To the reader: each result here is what a machine-learned model estimates the named functional would give, not a calculation or measurement. Some random noise has been added.

For the binding energy (positive if they attract) (between neutral defects) for a tellurium-on-carbon substitution neighboring a missing carbon atom in 4H-SiC (P6_3mc, #186), the ML-HSE06 value is 2.7 eV.
The predicted energy of segregation (dopant at the optimal interface site minus dopant in the semiconductor) for an extra N atom between lattice sites where Mo3Si meets Si(111) (remark: an idealized interface), using ML-r2SCAN, is -0.1 eV.
For Ag(111) on rock salt-structured TiN(110) with 11.2 atoms of H per square nanometre where the two meet (remark: not checked against measurements), the ML-r2SCAN separation energy per unit area (after relaxation, impurity kept on the side that minimizes the energy) is about 0.91 J m-2.
The ML-HSE06 value of the binding energy (positive if they attract) (between neutral defects) for N on S's site next to P on S's site in 2H-WS2 (P63/mmc) is about 0.5 eV.
Next is Cd(0001) deposited over O at 0.60 monolayer coverage on FeSi-structured RhSi(001) (remark: not checked against measurements), where ML-r2SCAN puts the relaxed work of adhesion at about 0.73 J m-2.
For an antimony substitutional on nitrogen next to interstitial zirconium in zinc blende boron nitride, ML-HSE06 gives the association energy for neutral defects (isolated defects minus complex) as 0.3 eV.
For the Zn_i defect at the buried interface of Y2Au-covered Si(100) (remark: an idealized interface), the segregation energy (negative when the best interface site is more stable than a site inside the semiconductor) expected from ML-r2SCAN is -2.75 eV.
Note on the Co(0001)/TiO2(100) (rutile type) junction incorporating a sheet density of 8.6e14 N atoms per cm² (remark: this method failed a lab check: a work of adhesion's change between two substrates): relaxed work of adhesion with ML-r²SCAN+rVV10 is 0.3 J m-2.
